# Machine-learning estimates for possibly hypothetical materials (not first-principles results)

Calculations on a Ti$_{4}$V$_{3}$Mn$_{5}$(001) slab (space group Amm2, orthorhombic) with ML-DFT (r2SCAN) yield a surface energy of 2.3 J m-2.